Machine-learning estimates, not calculations

{"compound": "beta-Ga2O3", "space_group": "C2/m", "system": "La on the Ga sublattice next to the Ge_Ga substitutional defect", "method": "ML-HSE06", "remark": "shallow levels aren't counted", "transition level above valence band (+2/+1) [eV]": 0.32}
{"compound": "α-quartz SiO2", "space_group": "P3221", "system": "As_Si substitution paired with copper substituting for silicon", "method": "ML-predicted HSE06", "remark": "shallow levels aren't counted", "ε(-2/-4) referenced to the valence band edge [eV]": 6.54}
{"compound": "cubic In2O3", "system": "nearest-neighbor pair of substitutional Ti on the In sublattice and Cd at an In site", "method": "estimated HSE06", "binding energy (attraction positive) for Cd_In(+1) + Ti_In(+1) → Cd_In–Ti_In(+2) [eV]": -0.05}
{"compound": "C", "space_group": "Fd-3m", "system": "Se hopping via vacancies, diamond-cubic, on C's site, paired with a vacancy of C, charge -2", "method": "ML-HSE06", "energy barrier for diffusion (excluding formation) [eV]": 9.08}
{"compound": "2H-MoS2", "system": "single Cl atom replacing S in the first coordination shell of a single Be atom replacing Mo", "method": "ML-predicted HSE06", "remark": "shallow levels aren't counted", "transition level above valence band (0/-1) [eV]": 0.16}
{"compound": "wurtzite GaN", "system": "P on N's site next to interstitial C", "method": "ML-predicted HSE06", "remark": "shallow levels aren't counted", "+3/+2 thermodynamic level below the CBM [eV]": 2.95}
{"compound": "rutile SnO2", "system": "Na on the Sn site next to Ta substituting for Sn", "method": "ML-estimated HSE06", "binding energy (positive if they attract) (Na_Sn(0) + Ta_Sn(+1) → Na_Sn–Ta_Sn(+1)) [eV]": 0.76}
{"compound": "HfO2", "space_group": "Pca21", "system": "Nb_Hf-W_Hf complex", "method": "ML-predicted HSE06", "binding energy when E_F lies at the conduction band's bottom [eV]": -1.58}
{"compound": "4H-SiC", "system": "complex of B in place of one C atom and an extra, interstitial Be atom", "method": "ML-predicted HSE06", "remark": "shallow levels aren't counted", "transition level above valence band (+1/-1) [eV]": 2.81}
{"compound": "GaP", "space_group": "F-43m", "system": "mobile interstitial Sn with charge +2, zinc-blende", "method": "estimated r2SCAN", "activation energy for migration [eV]": 1.34}
{"compound": "cubic Y2O3", "space_group": "Ia-3", "system": "substitutional Hf on the Y site next to substitutional C on the O site", "method": "ML-predicted HSE06", "remark": "shallow levels aren't counted", "+7/+5 ionization level above the VBM [eV]": 1.9}
{"compound": "cubic GaAs", "system": "Cl-on-As substitution with an extra H atom between lattice sites as its nearest neighbour", "method": "estimated HSE06", "pair binding energy for a Fermi level at the conduction band's bottom [eV]": 0.91}
{"compound": "corundum (Al2O3)", "system": "Co interstitial next to an O interstitial", "method": "ML-HSE06", "remark": "shallow levels aren't counted", "+3/+2 thermodynamic level (from VBM) [eV]": 0.87}
{"compound": "Si3N4", "space_group": "P63/m", "system": "oxygen migration by the interstitial mechanism, β-phase, charge +2", "method": "ML-predicted r2SCAN", "hopping barrier for long-range diffusion [eV]": 1.34}
{"compound": "bulk 2H-WS2", "system": "Ge atom at an interstitial site in the +4 charge state", "method": "ML-r2SCAN", "activation energy for migration [eV]": 1.4}
{"compound": "Hf0.5Zr0.5O2 in hafnia's polar orthorhombic form, with Hf and Zr in alternate (001) planes", "system": "C substituting for Zr next to a Zn atom occupying a Zr site", "method": "surrogate HSE06", "binding energy at E_F = the conduction band's bottom [eV]": -0.63}